Approximate values from a learned model for possibly hypothetical materials:

At the ML-HSE06 level, CaZn2IrO6 in C2/c shows a high-frequency dielectric constant of 5.6.